Surrogate-model predictions

tetragonal TiAl3 (101) grown on cubic TaC (100) by surrogate r²SCAN+rVV10 => work of separation 2.31 J/m²
interface between TiN (001) and ReB2 (10−10) by surrogate r²SCAN+rVV10 (remark: this method has passed no lab check, and failed one on pairs that react) => work of separation 2.49 J/m²
cubic ZrRh3 (111) grown on β′-NbRu (110) by surrogate r²SCAN+rVV10 => work of separation 5.03 J/m²
R-3m RbTmO2(0001) on R-3 CaPtF6(01-12) by surrogate r²SCAN+rVV10 => work of separation 0.92 J/m²